Estimates, from a fitted model

# ML-estimated energy gap [eV]; ML-estimated Debye temperature [kelvin]; ML-estimated highest phonon frequency [cm⁻¹]; ML-estimated formation enthalpy [eV per atom]; ML-estimated volume per atom [Å³]
Sr2Mn0.95GaPd0.05O5.5 is 2.1, 460, 730, -2.6, 12.28
BiCsSe2O6 is 3.6, 200, 820, -1.3, 18.13
Sr9Si3N2 is 0.60, 250, 370, -0.57, 29.3
Cs2AgBi0.9Sb0.1Br6 is 2.1, 140, 180, -1.3, 36.2
TaAg3S4 is 2.6, 160, 400, -0.54, 25.0
CaN2Sr2 (P-3m1) is 1.9, 320, 420, -0.80, 20.5
Si0.9Zr0.1O2 is 7.2, 610, 1200, -3.2, 13.38
Cs5Nb2Se0.24S3.76Cl9 is 2.3, 150, 480, -1.7, 31.2
Pb2As2O7 (lead pyroarsenate) is 3.9, 270, 880, -1.4, 14.56
SrGeS3 is 3.0, 270, 440, -1.3, 24.5
Ho4Ba3S9 is 2.9, 270, 330, -2.4, 26.6
TlAlGe2Se6 is 2.1, 180, 420, -0.55, 27.0
La3CuGeO7 is 3.0, 380, 780, -3.0, 14.76
AlAgW2O8 is 3.2, 360, 990, -2.2, 11.84
AgTb3SiS7 is 2.6, 290, 530, -1.7, 20.6
Bi1.96Sb0.04Te3 is 0.17, 160, 140, -0.16, 33.7
Sn0.35Ca0.65Se (Fm-3m) is 1.7, 250, 200, -1.6, 26.9
Nb2MnBa6S12 is 1.5, 240, 420, -1.9, 25.9
Sn0.1Pb0.95Se0.9S0.05 is 0.17, 170, 66, -0.47, 28.6
K2Gd0.6Tb1.4Zr3O10 is 4.9, 490, 770, -3.5, 14.36
Ga0.08Fe0.92Cl3 is 2.2, 210, 400, -1.1, 23.9
monoclinic NbH4C3N2F6 (P2_1/c, #14) is 4.1, 260, 2800, -1.3, 11.47
Zn2V1.97As0.03O7 is 2.5, 390, 960, -2.2, 12.72
Bi2SeCl2O11 is 4.3, 230, 1100, -0.57, 15.01
Co0.5Mn0.5Br2H4O2 is 3.6, 230, 2500, -1.0, 14.19
LuAgTe2 is 1.2, 170, 150, -1.0, 28.7
Ga2Li2GeSe6 is 2.6, 240, 380, -0.8, 24.0
Cs2SnCl5.69Br0.31 is 4.4, 130, 320, -1.8, 31.2
K2MgAs2S6 is 2.3, 220, 430, -0.9, 25.5
HAsTe2 is 1.1, 160, 1200, 0.03, 24.9
NdH4C5O8 is 4.8, 330, 3100, -1.3, 10.65
CsInTe2.85W0.15O8 is 3.8, 230, 810, -1.5, 17.67